# A fitted model's guesses for materials that may not exist (not simulated directly)

4H-SiC(0001) covered by Fe3Ge
functional: ML-r²SCAN with HSE06 band edges
remark: this method failed a lab check
electron barrier: 1.14 eV

Ge8Se22Te70 glass
functional: ML-r²SCAN with HSE06's shift
remark: a learned potential made the glass; this method failed a lab check
estimated Tauc gap: 0.65 eV

PbSe(110) [Fm-3m]/Ca2SnO4(010) [Pbam] stack
functional: ML-r²SCAN+rVV10 with HSE06 band edges
valence offset (film less substrate): 2.94 eV

Ta with F in solid solution (800 K)
functional: ML-r2SCAN
free energy of segregation to grain boundaries: -1.38 eV

a-HfO2 covered by Pt3Co
functional: ML-r2SCAN
remark: a learned potential made the glass
unrelaxed work of separation: 1.67 J/m²

C22H28I4N4O2PtS2 (space group P-1)
functional: ML-r²SCAN+rVV10
hole mass: 6.8 m_e

BaZrN2(001) [P4/nmm]/LiI(100) [Fm-3m] stack
functional: ML-r²SCAN+rVV10 with HSE06 band edges
valence offset (film less substrate): 1.69 eV

Sr3B2S6 (space group C2/c), germanium on the boron site (Ge_B)
functional: ML-r²SCAN with HSE06 band edges
remark: further charges may be stable
transition level above valence band (0/-1): 1.76 eV

amorphous SiO2/HfO2 interface modified by a layer of terbium oxide
functional: ML-r2SCAN
remark: a learned potential made the glass; this method failed a lab check; the HfO2 is largely crystalline
threshold shift: -0.410 V

Si(111) covered by YB12
functional: ML-r²SCAN with HSE06 band edges
remark: this method failed a lab check
electron barrier: 0.46 eV

SrRhNF8 (space group P-6m2), at 300 K
functional: ML-r2SCAN
isotopically pure lattice thermal conductivity: 0.95 W/(m K)

Pd15GaBi4 (space group P4/mmm)
functional: ML-r2SCAN
estimated band gap: 0.00 eV